Estimates for ideal, clean interfaces

{"compound": "film of orthorhombic Ca2Si(100) on tetragonal LuPO4(110)", "method": "ML-predicted r²SCAN+rVV10", "work of separation [J/m^2]": 0.69}
{"compound": "film of cubic NdZn(110) on cubic ThRh3(111)", "method": "ML-predicted r²SCAN+rVV10", "work of separation [J/m^2]": 3.13}
{"compound": "film of orthorhombic Pd7Se4(110) on orthorhombic Cu3Ge(001)", "method": "ML-predicted r²SCAN+rVV10", "work of separation [J/m^2]": 2.19}
{"compound": "film of tetragonal YB4(110) on cubic Al(100)", "method": "ML-predicted r²SCAN+rVV10", "work of separation [J/m^2]": 2.7}
{"compound": "film of trigonal HfS2(0001) on cubic Be2C(111)", "method": "ML-predicted r²SCAN+rVV10", "work of separation [J/m^2]": 0.57}
{"compound": "Fm-3m NaCl(110) on Fm-3m ThO2(110)", "method": "ML-predicted r²SCAN+rVV10", "work of separation [J/m^2]": 0.89}
{"compound": "film of cubic LuIr2(111) on cubic LiBr(100)", "method": "ML-predicted r²SCAN+rVV10", "remark": "this method failed a lab check: work of separation", "work of separation [J/m^2]": 0.87}
{"compound": "film of cubic ScPt(110) on monoclinic TaTe2(20-1)", "method": "ML-predicted r²SCAN+rVV10", "work of separation [J/m^2]": 1.42}
{"compound": "film of cubic K2Te(110) on trigonal MgO2H2(0001)", "method": "ML-predicted r²SCAN+rVV10", "work of separation [J/m^2]": 0.27}
{"compound": "film of tetragonal Pa(110) on hexagonal LaGa2(0001)", "method": "ML-predicted r²SCAN+rVV10", "work of separation [J/m^2]": 2.94}
{"compound": "film of W(100) (Pm-3n) on orthorhombic SrNbO3(010)", "method": "ML-predicted r²SCAN+rVV10", "work of separation [J/m^2]": 3.14}
{"compound": "film of cubic LiZn(100) on cubic Cu(111)", "method": "ML-predicted r²SCAN+rVV10", "work of separation [J/m^2]": 2.36}
{"compound": "film of cubic SrHg(111) on hexagonal C(0001)", "method": "ML-predicted r²SCAN+rVV10", "work of separation [J/m^2]": 0.63}
{"compound": "film of tetragonal BaTiO3(100) on tetragonal Cs2HgO2(001)", "method": "ML-predicted r²SCAN+rVV10", "work of separation [J/m^2]": 0.42}
{"compound": "film of hexagonal Zr(10-10) on orthorhombic BaBr2(001)", "method": "ML-predicted r²SCAN+rVV10", "remark": "this method failed a lab check: work of separation", "work of separation [J/m^2]": 0.97}
{"compound": "F-43m ScPtSb(110) on P4/nmm BaHCl(001)", "method": "ML-predicted r²SCAN+rVV10", "work of separation [J/m^2]": 0.58}